Estimated by a model fitted to DFT

Compound & Symmetry & Case & Functional & Remark & Energy of the -2/-4 transition above the valence band top [eV] \\
\hline
monoclinic HfO2 & P21/c & substitutional Si on the O site in the first coordination shell of the Hf monovacancy & estimated HSE06 & shallow levels aren't counted & 4.28 \\